Estimates from a network trained on simulations for possibly hypothetical materials.

Al, dilute solid solution of silicon by ML-r²SCAN → solution energy E_sol (elemental solute reference) 0.66 eV